Estimated by a model fitted to DFT

According to ML-estimated hybrid DFT (HSE06), the Fe_Sr–Cu_i center in tetragonal SrTiO3 [I4/mcm] (remark: shallow levels aren't counted) has a transition level above valence band (+2/+1) of 1.75 eV.
According to estimated hybrid DFT (HSE06), the C_N–N_i center in wurtzite AlN (remark: shallow levels aren't counted) has a transition level below conduction band (+2/+1) of 4.03 eV.
According to ML-predicted hybrid DFT (HSE06), Cl on O's site next to Ga on La's site in hexagonal La2O3 [P-3m1] (remark: shallow levels aren't counted) has a transition level below conduction band (+1/-1) of 1.01 eV.
According to ML-hybrid DFT (HSE06), the Li_Ga–V_Ga center in hexagonal GaN has a binding energy (positive if they attract) (Li_Ga(-1) + v_Ga(0) → Li_Ga–v_Ga(-1)) of 1.17 eV.
At the ML-estimated hybrid DFT (HSE06) level, the Ca_Al–Cr_i center in α-Al2O3 [R-3c] shows a binding energy (positive if they attract) (Ca_Al(-1) + Cr_i(0) → Ca_Al–Cr_i(-1)) of 0.37 eV.
According to estimated hybrid DFT (HSE06), the P_Hf–Sn_Hf center in orthorhombic HfO2 [Pca2_1] has a binding energy (positive if they attract) (P_Hf(-3) + Sn_Hf(-2) → P_Hf–Sn_Hf(-5)) of 0.01 eV.
At the ML-estimated hybrid DFT (HSE06) level, the Cu_Zr–F_i center in monoclinic ordered Hf0.5Zr0.5O2 [Pc] (long-range-ordered alloy) shows a binding energy (positive if they attract) (Cu_Zr(-3) + F_i(-1) → Cu_Zr–F_i(-4)) of 0.11 eV.
At the ML-hybrid DFT (HSE06) level, Zn on Ga's site next to Zn on Ga's site in zinc-blende GaP [F-43m] (remark: shallow levels aren't counted) shows a transition level above valence band (0/-1) of 0.06 eV.
According to ML-hybrid DFT (HSE06), the W_Si–V_O center in tetragonal HfSiO4 [I4_1/amd] has a binding energy (positive if they attract) (W_Si(+2) + v_O(0) → W_Si–v_O(+2)) of 1.93 eV.
At the estimated hybrid DFT (HSE06) level, C on Ce's site next to Sn on Ce's site in ceria (CeO2) [Fm-3m] (remark: shallow levels aren't counted) shows a transition level below conduction band (+4/+3) of 3.18 eV.
At the ML-estimated hybrid DFT (HSE06) level, the Co_i–Si_i center in diamond cubic Si [Fd-3m] (remark: shallow levels aren't counted) shows a transition level above valence band (0/-1) of 0.95 eV.
According to estimated hybrid DFT (HSE06), Al on Zn's site next to Ca on Zn's site in wurtzite ZnO [P63mc] has a binding energy (positive if they attract) (Fermi level at mid-gap) of 0.07 eV.
According to estimated hybrid DFT (HSE06), Be on Ti's site next to W on Ti's site in rutile TiO2 [P42/mnm] has a binding energy (positive if they attract) (Be_Ti(-2) + W_Ti(0) → Be_Ti–W_Ti(-2)) of 0.14 eV.
At the ML-hybrid DFT (HSE06) level, the Ni_Si–P_C center in β-SiC (remark: shallow levels aren't counted) shows a transition level above valence band (0/-1) of 1.4 eV.
At the ML-hybrid DFT (HSE06) level, the Ge_Si–Nb_Si center in sinoite (Si2N2O) (remark: shallow levels aren't counted) shows a transition level above valence band (0/-1) of 4.25 eV.
At the ML-predicted DFT (r2SCAN) level, N migration by the interstitial mechanism in LiTaO3 [R3c] (rhombohedral, charge -1) shows a migration barrier of 1.08 eV.
According to ML-predicted hybrid DFT (HSE06), the Ca_In–Cd_In center in bixbyite In2O3 [Ia-3] has a binding energy (positive if they attract) (Fermi level at the conduction band's bottom) of -0.4 eV.
According to ML-hybrid DFT (HSE06), the O_C–C_i center in cubic C [Fd-3m] (remark: shallow levels aren't counted) has a transition level above valence band (+2/+1) of 0.31 eV.
According to ML-estimated hybrid DFT (HSE06), the C_Ge–V_O center in α-quartz GeO2 (remark: shallow levels aren't counted) has a transition level above valence band (+2/0) of 3.4 eV.
According to ML-predicted hybrid DFT (HSE06), the Si_In–O_i center in monoclinic InGaZnO4 [P2/m] (long-range-ordered alloy) has a binding energy (positive if they attract) (between neutral defects) of 0.72 eV.
According to estimated hybrid DFT (HSE06), Hf on B's site next to interstitial Cu in h-BN [P63/mmc] has a binding energy (positive if they attract) (between neutral defects) of 2.49 eV.
According to ML-estimated hybrid DFT (HSE06), Si on Zr's site next to Zn on Zr's site in monoclinic ZrO2 [P21/c] (remark: shallow levels aren't counted) has a transition level above valence band (0/-2) of 1.36 eV.
At the surrogate DFT (r2SCAN) level, W migration by the interstitial mechanism in ZnSe [F-43m] (zinc-blende, charge +3) shows a migration barrier of 1.36 eV.
According to ML-DFT (r2SCAN), B hopping between interstitial positions in garnet Y3Al5O12 [Ia-3d] (1- charge state) has a migration barrier of 1.37 eV.
At the estimated hybrid DFT (HSE06) level, the Si_Sn–Te_O center in tetragonal SnO shows a binding energy (positive if they attract) (Si_Sn(0) + Te_O(0) + h⁺ → Si_Sn–Te_O(+1)) of 0.51 eV.
According to estimated hybrid DFT (HSE06), the Se_As–Co_i center in zincblende GaAs (remark: shallow levels aren't counted) has a transition level above valence band (+2/0) of 1.21 eV.
According to surrogate DFT (r2SCAN), Br hopping between interstitial positions in ordered zincblende Si0.5Ge0.5 [F-43m] (3+ charge state) has a migration barrier of 1.91 eV.
At the ML-hybrid DFT (HSE06) level, S hopping between interstitial positions in fluorite-type CaF2 [Fm-3m] (neutral charge state) shows a migration barrier of 0.83 eV.
At the ML-estimated hybrid DFT (HSE06) level, the Br_O–K_i center in zircon-type ZrSiO4 shows a binding energy (positive if they attract) (between neutral defects) of 1.84 eV.
At the ML-estimated hybrid DFT (HSE06) level, the C_Mg–Na_Mg center in rocksalt MgO (remark: shallow levels aren't counted) shows a transition level above valence band (-2/-3) of 6.05 eV.
According to estimated hybrid DFT (HSE06), the Sn_Si–Sr_Si center in β-Si3N4 [P6_3/m] (remark: shallow levels aren't counted) has a transition level above valence band (-1/-2) of 2.27 eV.
At the ML-estimated hybrid DFT (HSE06) level, As on Y's site next to N on O's site in cubic Y2O3 [Ia-3] (remark: shallow levels aren't counted) shows a transition level above valence band (+4/+3) of 1.42 eV.